These calculated values have been blurred a little, so none is exact.

System: Si on Al's site next to a vacancy of La in rhombohedral LaAlO3 (R-3c) (remark: the host may rearrange around Si_Al–v_La(0)); functional: approximate HSE; Eb for Si_Al^{+} + V_La^{-} → (Si_Al-V_La)^{0} (energy released on pairing): about 0.06 eV.
The E_CBM - E(0/−) for a defect pair of the H interstitial and a vacancy on the B sublattice (H_i–V_B) in zinc-blende BAs, according to approximate HSE, is about 1.14 eV.
We consider the interface of GaAs0.75P0.25 with Ge0.96875Sn0.03125 (substrate: Ge(110)), for which the approximate HSE06 + SOC valence-band offset (GaAs0.75P0.25 minus Ge0.96875Sn0.03125) is about -0.60 eV.
The entry for the hydrogen interstitial at the interface between In0.5Ga0.5P and the GaAs(001) substrate (1.56 x 10^14 cm^-2) records the approximate r²SCAN shift in band alignment of In0.5Ga0.5P with respect to GaAs as about 0.02 eV.
Going by approximate r2SCAN with HSE06 band edges, the electron injection barrier for TiC on GaN (000-1) (remark: this method failed its lab check) should be 0.48 eV.
Within approximate HSE, the E(6+/5+) - E_VBM for N on O's site next to a vacancy of O in monoclinic HfO2 (P21/c) (remark: N_O–v_O(+6) may not be converged; the host may rearrange around N_O–v_O(+5)) comes to 1.53 eV.
The approximate r2SCAN+rVV10 with HSE06 band edges functional places the valence-band offset (WS2 minus CF) for CF/WS2 bilayer (remark: this method failed a lab check: barrier for holes) at about 3.3 eV.
The approximate HSE data give the change in band offsets (germanium relative to silicon) for O as an interstitial at the interface of Ge on Si(110) (1.59×10¹⁴ per cm²) as about 0.02 eV.
The entry for a defect pair of the H interstitial and a Sb atom occupying a Ge lattice site (H_i–Sb_Ge) in argutite (GeO2) records the approximate HSE Eb for neutral pair from neutral constituents (energy released on pairing) as -0.6 eV.
Within approximate r2SCAN+rVV10, the work of adhesion W_adh for rigid separation for monolayer α-In2Se3 (tetrahedral In down)/Pd (110) comes to about 1.3 J m⁻².
